Estimates, from a fitted model

ML-estimated thermal conductivity [W/(m K)]
Ag₂TiSe₃ (silver titanium selenide) (P2₁2₁2₁) 0.34
SmAlSe₃ (samarium aluminum selenide) 0.9
RbH₅As₂O₈ 1.4
FeAl₂Se₄ (iron aluminum selenide) 2.9
Cs2BaSe2 0.8
Na₀.₀₅Cs₀.₉₅HoS₂ (sodium cesium holmium sulfide) 1.7
Li2TbYF8 3.9
Ba11Cd6Sb12 0.8